Neural-network predictions:

ML-DFT (r2SCAN) predicts that Pb in Rh at 850 K has a grain boundary segregation free energy of -0.86 eV.
ML-DFT (r2SCAN) gives Cd dissolved in Al at 600 K a grain boundary segregation free energy of -0.38 eV.
ML-r2SCAN+rVV10 gives Tl₂ReI₂Cl₄ (C2/m, No. 12) an electron effective mass of 2.37 m0.
ML-DFT (r2SCAN) predicts that Mn dissolved in Pt at 850 K has a grain boundary segregation free energy of 0.09 eV.
ML-DFT (r2SCAN) gives Ti₂FeC₃ (P-3m1, No. 164) a predicted VBM–CBM gap of 0.00 eV.
ML-PBEsol with spin–orbit coupling gives TiPtAl (P-62m, No. 189) an intrinsic resistivity at 300 K of 110 μΩ cm.
ML-hybrid DFT (HSE06) gives Sc₁₀P₄OsPt₄Rh₃ (Cmm2, No. 35) a predicted VBM–CBM gap of 0.00 eV.
ML-DFT (r2SCAN) predicts that Rb2BiO(BO3) (P21/c) has a hole effective mass m_h* of 6.7 m0.
ML-DFT (r2SCAN) predicts that a (110)-oriented surface of Rh₄Ge₅ (Fmmm, No. 69) has a vacuum work function of 4.70 eV.
ML-r2SCAN+U and HSE06 predicts that CrMnF₄·H₂O (Pnma, No. 62) has a static dielectric constant ε_0 of 6.48.
ML-r2SCAN+rVV10 gives BaZrO₃(110) deposited on TbPO₄(100) (remark: this method failed a lab check) an ideal work of separation (W_sep) of 1.95 J/m^2.
ML-r2SCAN with HSE06 band edges predicts that a Mn_{Zr} center in ZrTi₅O₁₂ (Cm, No. 8) (in the growth that favours it most) (remark: further charges may be stable) has a defect formation energy with E_F halfway between the VBM and CBM of 0.46 eV.